Estimated by a model fitted to DFT

AlB2-type YSi2 (11-20) grown on orthorhombic K2PtS2 (011); surrogate r²SCAN+rVV10 (remark: this method failed a lab check: work of separation); work of separation 0.42 J/m²